Ca₂GeSe₄ (Pnma), Ca interstitial (Caᵢ), defect formation energy minimized over growth conditions by ML-r2SCAN+rVV10 with HSE06 band edges (remark: further charges may be stable) → formation energy with the Fermi level at midgap 1.89 eV
Ba₂SrTeO₆ (R3̄), Ni-on-O substitution (Ni_O), defect formation energy minimized over growth conditions by ML-r2SCAN with HSE06 band edges (remark: further charges may be stable) → formation energy with the Fermi level at midgap 3.53 eV
Li4Cd2P2Se (P-3m1), Cd vacancy, in the growth that favours it most by ML-r2SCAN+rVV10 with HSE06 band edges (remark: further charges may be stable) → formation energy with the Fermi level at midgap 0.89 eV
BaIn₂(P₂O₇)₂ (C2/c), O vacancy (V_O), defect formation energy minimized over growth conditions by ML-r2SCAN with HSE06 band edges (remark: further charges may be stable) → formation energy with the Fermi level at midgap 1.27 eV
Be₂IrNbO₆ (P6₃/mmc), Mg-on-Be substitution (Mg_Be) by an ML model of the study of a defect (r2SCAN, against HSE06's band edges) (remark: further charges may be stable) → mid-gap defect formation energy in the most favourable chemical-potential limit 0.42 eV
AgZn2AlTe4 (I-42m), interstitial H by an ML model of the study of a defect (r2SCAN+rVV10, against HSE06's band edges) (remark: further charges may be stable) → mid-gap defect formation energy in the most favourable chemical-potential limit 1.85 eV
ZnB₂Se₄ (Cccm), Bi-on-Se substitution (Bi_Se), defect formation energy minimized over growth conditions by ML-r2SCAN+rVV10 with HSE06 band edges (remark: further charges may be stable) → formation energy with the Fermi level at midgap 2.67 eV
NASICON-type SrZr₄(PO₄)₆, Nb-on-Zr substitution (Nb_Zr), defect formation energy minimized over growth conditions by ML-r2SCAN with HSE06 band edges (remark: further charges may be stable) → formation energy with the Fermi level at midgap 0.25 eV